At the ML-r²SCAN+rVV10 level, SnSb3Se6 (P2_1/m) shows a plasma frequency of 1.41 eV.

At the ML-DFT (r2SCAN) level, In in the Pt matrix (T = 850 K) shows a free energy of segregation to grain boundaries of -0.16 eV.

At the ML-DFT (r2SCAN) level, Co71Ta26Hf3 metallic glass (remark: a learned potential made the glass) shows a density of 12.21 g/cm³.

At the ML-r²SCAN, averaged at 300 K, over all directions level, Li2BeS2 (P42/nmc) shows a mean hole mass of 1.02 mₑ.